Properties predicted by machine learning for known or invented materials (not simulated directly).

BL InOBr | ML-r2SCAN+rVV10 (remark: this method failed a lab check) | work of adhesion (Wad) 0.21 J/m^2
BL Ta3IrO8 | ML-r2SCAN+rVV10 (remark: this method failed a lab check) | work of adhesion (Wad) 0.46 J/m^2
BL TiPbTe | ML-r2SCAN+rVV10 (remark: this method failed a lab check) | work of adhesion (Wad) 0.42 J/m^2
BL CBr3 | ML-r2SCAN+rVV10 (remark: this method failed a lab check) | work of adhesion (Wad) 0.17 J/m^2
BL OAs2 | ML-r2SCAN+rVV10 (remark: this method failed a lab check) | work of adhesion (Wad) 0.30 J/m^2
bilayer NiGa2S4 | ML-r2SCAN+rVV10 (remark: this method failed a lab check) | work of adhesion (Wad) 0.27 J/m^2
bilayer MoSe | ML-r2SCAN+rVV10 (remark: this method failed a lab check) | work of adhesion (Wad) 0.37 J/m^2
BL BaI2 | ML-r2SCAN+rVV10 (remark: this method failed a lab check) | work of adhesion (Wad) 0.23 J/m^2